Estimated by a model fitted to DFT

We ran ML-predicted HSE06 on a complex of a single Ge atom replacing Si and substitutional O on the Si site at nearest-neighbour separation in 4H-SiC and found that its binding energy at E_F = mid-gap is 0.24 eV.

We ran surrogate HSE06 on a complex of Fe at an Al site and a H atom at an interstitial site in corundum (Al2O3) (remark: shallow levels aren't counted) and found that its thermodynamic 0/-2 level above the valence band is 5.92 eV.

We ran ML-predicted HSE06 on the nearest-neighbour configuration of an interstitial Fe atom and Ta occupying one Hf site in o-HfO2 in Pca21 and found that its binding energy in the neutral charge state is 0.45 eV.